Formula; Symmetry; Case; Functional; Remark; Result
amorphous Al69Nb19Ta12 oxide; -; -; ML-r2SCAN; a learned potential made the glass; static dielectric constant ε_0 12.3
triclinic SrCu₂O₃; P1; (100) slab, from the bulk band edges; ML-HSE06; -; ionization potential 5.01 eV
rhombohedral K₂Sr₂ZrTiTa₂O₁₂; R3̄m; -; ML-r2SCAN; -; modulus of elasticity in shear 112 GPa
SrSiN2; P21/c; Li on Sr's site; ML-r²SCAN with HSE06 band edges; further charges may be stable; acceptor ionization energy (0/−1) 0.42 eV
tetragonal Te₈La; I4/mmm; -; ML-r2SCAN; -; enthalpy of formation -0.41 eV per atom
triclinic Al₆TlB₄P₃O₂₄; P1̄; -; ML-r²SCAN and r²SCAN+rVV10; -; electronic part of the relative permittivity (ε_el) 2.87
monoclinic Sb₃O₂F₅; P2/c; -; ML-r2SCAN; -; conduction-band effective mass 1.49 m_0
rhombohedral LiTaCl₆; R3̄; interstitial Cl; ML-r²SCAN with HSE06 band edges; further charges may be stable; acceptor ionization energy (0/−1) 2.26 eV
amorphous Hf73Y27 oxide; -; -; ML-r²SCAN+rVV10; a learned potential made the glass; Young's modulus 140 GPa
orthorhombic YAgTeS; Cmm2; -; ML-r2SCAN; -; bulk modulus 57 GPa
hexagonal Sc₄SnSiC₂; P6̄m2; (0001) slab; ML-r2SCAN; -; surface energy γ 1.61 J/m2
orthorhombic TaNiSi; Pnma; -; ML-r2SCAN; -; modulus of elasticity in shear 115 GPa